Surrogate-model predictions

With ML-estimated r²SCAN+rVV10, we obtain for trigonal MgBr₂ (0001) covered by orthorhombic Ca₃GeO (110) a work of separation of 0.36 J/m².
Calculations on C49 ZrSi₂ (021) covered by hexagonal Ta₅N₆ (101̄0) with ML-estimated r²SCAN+rVV10 yield a work of separation of 2.92 J/m².
With ML-estimated r²SCAN+rVV10, we obtain for trigonal MgBr₂ (0001) covered by A15 Nb₃Au (111) (remark: this method failed a lab check: work of separation) a work of separation of 0.51 J/m².
Calculations on P-3m1 Ti2O(0001) on Cmcm Hf3AlN(001) with ML-estimated r²SCAN+rVV10 yield a work of separation of 3.76 J/m².
With ML-estimated r²SCAN+rVV10, we obtain for P63/mmc Ru2B3(10-11) on I41/amd Sn(101) a work of separation of 2.44 J/m².
With ML-estimated r²SCAN+rVV10, we obtain for L12 Ni₃Si (110) covered by cubic Laves phase YNi₂ (110) a work of separation of 5.01 J/m².
Calculations on orthorhombic IrSi (101) covered by fluorite-type NiSi₂ (111) with ML-estimated r²SCAN+rVV10 yield a work of separation of 2.71 J/m².
Calculations on monoclinic Ga₄GeO₈ (001) covered by cubic RuAl (100) with ML-estimated r²SCAN+rVV10 (remark: this method failed a lab check: work of separation) yield a work of separation of 2.51 J/m².
Calculations on rock-salt KH (110) covered by tetragonal CuAlSe₂ (101) with ML-estimated r²SCAN+rVV10 yield a work of separation of 0.86 J/m².
With ML-estimated r²SCAN+rVV10, we obtain for cubic Na₂S (111) covered by tetragonal Ba₂ZnN₂ (101) a work of separation of 0.63 J/m².
Calculations on the K (110)–Si-terminated Mo₅Si₃ (110) interface with ML-estimated r²SCAN+rVV10 (remark: this method has passed no lab check, and failed one on pairs that react) yield a work of separation of 1.09 J/m².
With ML-estimated r²SCAN+rVV10, we obtain for orthorhombic Rb₂S₃ (100) covered by D88 Ti₅Si₃ (101̄0) (remark: this method failed a lab check: work of separation) a work of separation of 2.17 J/m².
Calculations on P4/mmm TiAl(001) on Cmc21 Ca3Ti2O7(100) with ML-estimated r²SCAN+rVV10 (remark: this method failed a lab check: work of separation) yield a work of separation of 1.96 J/m².
Calculations on Ta(110) on ScN(001) (rock salt structure) with ML-estimated r²SCAN+rVV10 (remark: this method failed its lab check) yield a work of separation of 2.34 J/m².
Calculations on rhombohedral ZnSnF₆ (112̄0) covered by rhombohedral InF₃ (011̄2) with ML-estimated r²SCAN+rVV10 yield a work of separation of 1.02 J/m².
With ML-estimated r²SCAN+rVV10, we obtain for I4/mmm Bi2O2Se(101) on P21/m PbTi3O7(100) a work of separation of 0.54 J/m².
With ML-estimated r²SCAN+rVV10, we obtain for P4/mmm TiAl(110) on Pnma Sb2S3(101) (remark: this method failed a lab check: work of separation) a work of separation of 1.93 J/m².
Calculations on Cr(110) on HfO2(110) (polar orthorhombic hafnia structure) with ML-estimated r²SCAN+rVV10 (remark: this method failed a lab check: a work of adhesion's change between two substrates) yield a work of separation of 2.32 J/m².
Calculations on Fm-3m Ag(110) on Fm-3m Co2MnSi(110) with ML-estimated r²SCAN+rVV10 yield a work of separation of 2.6 J/m².
With ML-estimated r²SCAN+rVV10, we obtain for monoclinic YTaO₄ (001) covered by cubic Ag₂O (100) a work of separation of 1.07 J/m².
With ML-estimated r²SCAN+rVV10, we obtain for fluorite-type HgF₂ (110) covered by orthorhombic KNbO₃ (010) a work of separation of 1.62 J/m².
Calculations on cubic CuI (110) covered by cubic YH₂ (110) with ML-estimated r²SCAN+rVV10 (remark: this method failed a lab check: work of separation) yield a work of separation of 1.13 J/m².
Calculations on ferroelectric orthorhombic ZrO₂ (110) covered by cubic Mo₃Ge (110) with ML-estimated r²SCAN+rVV10 (remark: this method failed a lab check: work of separation) yield a work of separation of 2.46 J/m².
Calculations on monoclinic Nb₆C₅ (110) covered by hexagonal LaCu₂ (101̄1) with ML-estimated r²SCAN+rVV10 yield a work of separation of 2.9 J/m².